Output of a DFT surrogate for materials that may not exist.

## Cs3RbPtTe (Pmc21)
ML-r²SCAN+rVV10 results
E_f: -0.66 eV atom⁻¹

## Er3Si3Ir4Pd11 (P-1)
ML-r²SCAN results
E_f: -0.72 eV atom⁻¹